Task: estimate the ML-r2SCAN+rVV10 with HSE06 band edges result for Li on Cd's site in CdSiSb2 [I-42d] (remark: further charges may be stable).
Answer: (0/-) level relative to the valence band maximum 0.01 eV

Task: estimate the ML-r2SCAN+rVV10 with HSE06 band edges result for P vacancy in YIn23Al8P32 [P-1] (remark: further charges may be stable).
Answer: (0/-) level relative to the valence band maximum 1.30 eV

Q: What does ML-r2SCAN with HSE06 band edges give for the point defect V_Si in Hg2GeSiP4 [I-4, No. 82] (remark: further charges may be stable)?
A: The (0/-) level relative to the valence band maximum is 1.19 eV.

Task: estimate the ML-HSE result for the point defect Li_Mg in Cu2MgSiSeS3 [Cm, No. 8] (remark: further charges may be stable).
Answer: (0/-) level relative to the valence band maximum 0.14 eV

Task: estimate the ML-DD-RSH-CAM result for W on Sb's site in MgAl4Sb4Se [R3m] (remark: further charges may be stable).
Answer: (0/-) level relative to the valence band maximum 0.68 eV

Task: estimate the ML-HSE result for the point defect V_H in C6H4Ag2As2O5 [P2_1/c, No. 14] (remark: further charges may be stable).
Answer: (0/-) level relative to the valence band maximum 1.62 eV

Task: estimate the ML-r2SCAN with HSE06 band edges result for the point defect N_O in Rb2Al10In2NiO20 [P-1, No. 2] (remark: further charges may be stable).
Answer: (0/-) level relative to the valence band maximum 2.02 eV

Q: What does ML-HSE give for the point defect La_i in lanthanum indium oxide (La3InO6) [R-3, No. 148] (remark: further charges may be stable)?
A: The (0/-) level relative to the valence band maximum is 4.12 eV.